Estimated by a model fitted to DFT

crystal & case & functional & long-range migration barrier [eV] \\
\hline
SiC & +2 state of Fe_Si bound to a nearest-neighbour Si vacancy, 4H & estimated r2SCAN & 5.48 \\